# Values estimated by a neural network (not simulated directly)

When Ir and Rh on each other's sites in RhIrSe3 (space group Pna21) (charge: 0) is calculated with ML-r²SCAN, the formation energy of a close antisite pair is 0.23 eV.
We ran ML-r²SCAN on CdNa₆O₄ (space group P4₂/nmc) (remark: without LO-TO splitting) and found that its top zone-centre optical mode is 491 cm⁻¹.
We ran ML-r²SCAN on a neutral O vacancy in Ti5Ir2O12 (space group C2/m) (O-rich) and found that its formation energy is 3.86 eV.
We ran ML-HSE on Bi₂LiNbO₆ (space group R3) and found that its predicted bandgap energy is 4.12 eV.
When SrY₂O₄(001) [Pnma] with a CdO(100) [Fm3̄m] overlayer is calculated with ML-r2SCAN+rVV10 with HSE06 band edges, the band offset VBM(film) − VBM(substrate) is 0.23 eV.
When InLuO₃ (space group P6₃cm) is calculated with ML-r²SCAN (remark: without LO-TO splitting), the top zone-centre optical mode is 652 cm⁻¹.
When Rh₂Si₂Th(001) surface (space group I4/mmm) is calculated with ML-r²SCAN, the workfunction is 2.66 eV.
We ran ML-r²SCAN on Ge₅Mg₆PdSi₂ (space group P6̄2m) and found that its plasma frequency is 4.51 eV.
When CdHgSeTe(111) surface (space group Pmmm) is calculated with an ML model of the study of adsorption in HSE06 (starting from r2SCAN's structures), the CO adsorption energy (HSE06) is -0.09 eV.
We ran ML-r2SCAN+rVV10 on P-4m2 AlGaAs2(112) [zincblende (110)] on F-43m CdTe(110) (remark: this method failed a lab check) and found that its interfacial work of separation is 0.44 J/m2.
When an yttrium-site vacancy in Lu₂O₉PrY₃ (space group R3) is calculated with ML-HSE (remark: further charges may be stable; 4f levels left out), the (0/−) thermodynamic transition level above the valence band edge is 1.18 eV.
When Al₈CaIr₄(001) surface (space group I4/mmm) is calculated with ML-r²SCAN, the γ_surf is 1.68 J/m2.